Wherever a method is named below, the value is a machine-learned estimate of what it would give, not a calculation or measurement. Some random noise has been added.

When one Sc atom in place of a host Zn atom as a nearest neighbour of S at an interstitial site in ZnTe is treated with ML-predicted HSE06, the neutral-pair binding energy is about 2.25 eV.
The pair binding energy (neutral charge states, negative if unbound) for the nearest-neighbour configuration of the Zr adatom and substitutional Ta on the Te site in monolayer MoTe2, according to ML-predicted HSE06, is 1.6 eV.
For the association energy (energy released on pairing, with all species neutral) for the Zn interstitial next to Sb at a site normally held by Ti in TiO2 (P42/mnm), the ML-predicted HSE06 value is about 0.0 eV.
The value we adopt for the ML-predicted HSE06 binding energy (separated minus paired, all defects neutral) of substitutional Pt on the N site immediately neighbouring the Ti_i defect in orthorhombic Si2N2O is 2.62 eV.
The ML-predicted HSE06 functional places the neutral-pair binding energy (positive when the pair is more stable than its separate neutral parts) for the nearest-neighbour configuration of Hf at an interstitial site and an extra Ag atom between lattice sites in MoS2 (P63/mmc) at 0.17 eV.
Method: ML-predicted HSE06; property: binding energy; structure: a complex of one Au atom in an interstitial position and the vanadium-on-Zn substitution at nearest-neighbour separation in crystalline InGaZnO4, with Ga and Zn ordered in rows (remark: all defects neutral); value: about 0.8 eV.
[ML-predicted HSE06] The defect binding energy (pair and separate parts all uncharged, positive means bound) for the first-neighbour pair formed by a single In atom replacing Sc and F on the O sublattice in bixbyite Sc2O3 is 0.96 eV.
In the case of one Si atom in place of a host S atom as a nearest neighbour of H occupying one S site in MoS2 (P63/mmc), the binding energy (drop in energy from two distant neutral defects to one neutral pair) from ML-predicted HSE06 is about 0.6 eV.
With exchange and correlation described by ML-predicted HSE06, the pairing energy (isolated neutral defects minus neutral pair, positive if bound) for a pair of adjacent defects in bulk hexagonal BN comprising the C_N substitutional defect and an interstitial C atom is 2.2 eV.
The ML-predicted HSE06 number for the binding energy of the B monovacancy adjacent to substitutional Y on the B site in zinc-blende BAs (remark: all defects neutral) is 3.0 eV.
Q: What is the ML-predicted HSE06 pair binding energy for a pair of adjacent defects in GaN comprising one Sb atom in place of a host Ga atom and an extra Ni atom between lattice sites (remark: all defects neutral)? A: 1.28 eV.
Density functional theory with ML-predicted HSE06 puts the neutral-pair binding energy (positive when the pair is more stable than its separate neutral parts) for a defect pair in quartz-type GeO2 with the Bi_Ge substitutional defect next to Sc on the Ge sublattice at 4.3 eV.
For a system consisting of the 1NN complex of Al at a site normally held by Ga with an interstitial Ta atom in zinc-blende GaSb, the ML-predicted HSE06 defect binding energy (pair and separate parts all uncharged, positive means bound) is about 0.4 eV.
